Surrogate-model predictions

With ML-HSE06, we obtain for the P-on-Hf substitution as a nearest neighbour of substitutional Cu on the Hf site in monoclinic HfO2 (P21/c) a binding energy of the -2 complex of 1.5 eV.